Task: estimate the ML-r2SCAN+rVV10 result for amorphous Al63Zr25Hf12 oxynitride with 13% N (remark: a learned potential made the glass).
Answer: average cation coordination number 5.14

Q: What does ML-r2SCAN+rVV10 give for amorphous Hf81Ta15La4 oxide (remark: a learned potential made the glass)?
A: The average cation coordination number is 6.41.

Task: estimate the ML-r2SCAN+rVV10 result for non-crystalline Si₀.₆₉Ta₀.₃₁O₁.₁₅N₀.₆₇ (remark: a learned potential made the glass).
Answer: average cation coordination number 4.37

Task: estimate the ML-r2SCAN+rVV10 result for amorphous Si90P10 oxide (remark: a learned potential made the glass).
Answer: average cation coordination number 4.02

Task: estimate the ML-r2SCAN+rVV10 result for non-crystalline SiO₂–TiO₂–P₂O₅ (89.1 mol% SiO₂, 7.3 mol% TiO₂, 3.6 mol% P₂O₅) (remark: a learned potential made the glass).
Answer: average cation coordination number 4.04

Task: estimate the ML-r2SCAN+rVV10 result for non-crystalline SiO₂–B₂O₃–BaO–Nb₂O₅ (89 mol% SiO₂, 3.1 mol% B₂O₃, 6.3 mol% BaO, 1.6 mol% Nb₂O₅) (remark: a learned potential made the glass).
Answer: average cation coordination number 4.13

Task: estimate the ML-r2SCAN+rVV10 result for non-crystalline HfO₂–Al₂O₃–La₂O₃ (71 mol% HfO₂, 14.8 mol% Al₂O₃, 14.2 mol% La₂O₃) (remark: a learned potential made the glass).
Answer: average cation coordination number 6.10

Task: estimate the ML-r2SCAN+rVV10 result for non-crystalline ZrO₂–TeO₂–Sc₂O₃ (50.8 mol% ZrO₂, 36.2 mol% TeO₂, 13 mol% Sc₂O₃) (remark: a learned potential made the glass).
Answer: average cation coordination number 5.53

Task: estimate the ML-r2SCAN+rVV10 result for non-crystalline SiO₂–B₂O₃–Li₂O (83.7 mol% SiO₂, 9.9 mol% B₂O₃, 6.4 mol% Li₂O) (remark: a learned potential made the glass).
Answer: average cation coordination number 3.80

Task: estimate the ML-r2SCAN+rVV10 result for non-crystalline Al₂O₃–SiO₂–SrO (65.3 mol% Al₂O₃, 24.8 mol% SiO₂, 9.9 mol% SrO) (remark: a learned potential made the glass).
Answer: average cation coordination number 4.62

Task: estimate the ML-r2SCAN+rVV10 result for amorphous Ti43Ga28Sn15Al14 oxide (remark: a learned potential made the glass).
Answer: average cation coordination number 5.24

Q: What does ML-r2SCAN+rVV10 give for non-crystalline La₂O₃–HfO₂–Sc₂O₃–ZrO₂ (35.3 mol% La₂O₃, 41.2 mol% HfO₂, 11.8 mol% Sc₂O₃, 11.8 mol% ZrO₂) (remark: a learned potential made the glass)?
A: The average cation coordination number is 6.46.